Rough figures, taken from calculations and perturbed at random

{"formula": "tetragonal germanium oxide", "case": "Sb dopant on a Ge site adjacent to a Si dopant on a Ge site", "xc": "approximate DFT-HSE06", "binding energy of the complex (Sb(Ge)^{+} + Si(Ge)^{0} -> (Sb(Ge)-Si(Ge))^{+}, energy cost of separating the pair) [eV]": 0.3}